Machine-learning estimates, not calculations

1. θ-Al2O3, Ta_i, q = +5: estimated r2SCAN energy barrier for diffusion (excluding formation) 2.37 eV